Rough figures, taken from calculations and perturbed at random.

Within approximate dielectric-dependent hybrid+SOC, the conduction band lineup (β-Al1.5In0.25Ga0.25O3 measured from β-Al0.25In0.25Ga1.5O3) for the interface of β-Al0.25In0.25Ga1.5O3 with β-Al1.5In0.25Ga0.25O3 grown on β-Ga2O3(001) comes to 0.68 eV.
The approximate HSE06+SOC number for the conduction band lineup (In0.625Ga0.375As0.0625P0.9375 measured from In0.375Al0.625As0.5P0.5) of the interface of In0.375Al0.625As0.5P0.5 with In0.625Ga0.375As0.0625P0.9375 grown on GaAs0.875Sb0.125(110) is -0.21 eV.
Checked the approximate HSE06+SOC conduction band lineup (InAs measured from In0.3125Ga0.6875As0.375Sb0.625) for the interface of In0.3125Ga0.6875As0.375Sb0.625 with InAs grown on InAs(001) and got -0.5 eV.
Our approximate dielectric-dependent hybrid+SOC estimate of the conduction band lineup (Sr0.5Pb0.5Zr0.5Sn0.5O3 measured from KTaO3) for the interface of KTaO3 with Sr0.5Pb0.5Zr0.5Sn0.5O3 grown on KTaO3(001) (remark: this method failed a lab check: barrier for electrons) is about 1.02 eV.
If you need the conduction band lineup (Al0.8125Ga0.1875As measured from Al0.5625Ga0.4375As) for the interface of Al0.5625Ga0.4375As with Al0.8125Ga0.1875As grown on GaAs(110), approximate HSE06+SOC gives about -0.09 eV.
Within approximate HSE06+SOC, the conduction band lineup (MgSe0.875Te0.125 measured from CdS0.25Se0.5625Te0.1875) for the interface of CdS0.25Se0.5625Te0.1875 with MgSe0.875Te0.125 grown on GaSb(001) comes to 1.18 eV.
The approximate HSE06+SOC result for the conduction band lineup (In0.1875Al0.8125As0.875P0.125 measured from Al0.375Ga0.625As0.4375P0.5625) of the interface of Al0.375Ga0.625As0.4375P0.5625 with In0.1875Al0.8125As0.875P0.125 grown on GaAs(001) is -0.15 eV.
In approximate HSE06+SOC, the conduction band lineup (MgS0.0625Se0.4375Te0.5 measured from CdS0.1875Se0.8125) associated with the interface of CdS0.1875Se0.8125 with MgS0.0625Se0.4375Te0.5 grown on ZnTe(001) is 1.3 eV.
The predicted conduction band lineup (In0.375Al0.625As measured from In0.625Ga0.375As0.6875P0.3125) for the interface of In0.625Ga0.375As0.6875P0.3125 with In0.375Al0.625As grown on InP(001), using approximate HSE06+SOC, is about 0.87 eV.
Question: For the interface of CdS0.0625Se0.9375 with Hg0.3125Cd0.6875Se grown on GaSb(001), what is the conduction band lineup (Hg0.3125Cd0.6875Se measured from CdS0.0625Se0.9375) in approximate HSE06+SOC? Answer: about -0.51 eV.
Evaluating the conduction band lineup (AlAs0.125P0.875 measured from Al0.8125Ga0.1875P) for the interface of Al0.8125Ga0.1875P with AlAs0.125P0.875 grown on GaP(001) with approximate HSE06+SOC gives 0.2 eV.
For the conduction band lineup (MgS0.8125Se0.1875 measured from Cd0.5625Mg0.4375S) of the interface of Cd0.5625Mg0.4375S with MgS0.8125Se0.1875 grown on Hg0.0625Zn0.9375Se(001), approximate HSE06+SOC yields about 0.99 eV.
The predicted conduction band lineup (Al0.8125Ga0.1875As0.875P0.125 measured from In0.3125Ga0.6875P) for In0.3125Ga0.6875P/Al0.8125Ga0.1875As0.875P0.125 on GaAs(110), using approximate HSE06+SOC, is about -0.1 eV.
As for the interface of Al0.8125Ga0.1875As with AlAs0.625P0.375 grown on GaAs(110), the conduction band lineup (AlAs0.625P0.375 measured from Al0.8125Ga0.1875As) with approximate HSE06+SOC comes out at about -0.4 eV.
Approximate HSE06+SOC puts the conduction band lineup (In0.125Al0.5Ga0.375Sb measured from InAs) for the interface of InAs with In0.125Al0.5Ga0.375Sb grown on In0.1875Ga0.8125Sb(110) at 1.3 eV.
At the approximate HSE06+SOC level, the conduction band lineup (AlN measured from Al0.8125Ga0.1875N) for the interface of Al0.8125Ga0.1875N with AlN grown on In0.0625Al0.9375N(10−10) is 0.33 eV.
The approximate HSE06+SOC prediction for the conduction band lineup (Hg0.1875Zn0.8125Se measured from Zn0.625Cd0.375S0.3125Se0.6875) of Zn0.625Cd0.375S0.3125Se0.6875/Hg0.1875Zn0.8125Se on GaAs(001) is 0.14 eV.
Approximate dielectric-dependent hybrid+SOC conduction band lineup (KNbO3 measured from K0.5Na0.5NbO3) for the interface of K0.5Na0.5NbO3 with KNbO3 grown on K0.5Na0.5NbO3(001) (remark: this method failed a lab check: barrier for electrons): -0.2 eV.
